Estimates from a network trained on simulations for known or invented materials.

With ML-r2SCAN+rVV10, we obtain for two-layer ZrBr (remark: this method failed a lab check) an ideal work of separation of 0.277 J/m^2. Calculations on two-layer Sb2S2Se with ML-r2SCAN+rVV10 (remark: this method failed a lab check) yield an ideal work of separation of 0.297 J/m^2. Calculations on two-layer CrSBr with ML-r2SCAN+rVV10 (remark: this method failed a lab check) yield an ideal work of separation of 0.239 J/m^2. With ML-r2SCAN+rVV10, we obtain for two-layer FeTe2 (remark: this method failed a lab check) an ideal work of separation of 0.446 J/m^2.